Estimates, from a fitted model

For each compound: ML-estimated band gap [electronvolts]; ML-estimated bulk modulus B [GPa]; ML-estimated volume per atom V₀ [Å³ per atom]
SbSBr₀.₈I₀.₂: 2.0 21.7 27.2
(PF₄)₂SnCl₆ (Fm-3m): 4.8 8.6 21.5
In0.99Ga0.01N: 0.9 130 15.28
Gd₁.₆₁In₀.₃₉O₃: 4.7 142 14.90
SrV₂SeO₈: 2.4 55 13.94
MgCd₂Ba₂Te₅: 1.9 33.5 33.8
CuGa₀.₄₆In₀.₅₄Te₂: 1.1 46.3 28.2
ZrHgS3: 1.8 45.4 22.8
LiCe₂Ag₃Te₅: 0.9 40.9 28.3
KLi4AsTe4: 1.4 18.7 27.6
CsSm₀.₉₈Gd₀.₀₂ZnTe₃: 1.8 20.2 36.4
Ga₀.₀₆Al₀.₉₄P: 2.5 88 20.4
Y₁.₉In₀.₁O₃: 5.7 149 14.71
K₃Bi₀.₈₉Ru₁.₁₁Br₉ (P-3m1): 1.5 14.0 32.6
CaYAgTe₃: 1.5 40.5 29.4
SrNaB9O15: 6.0 55 11.00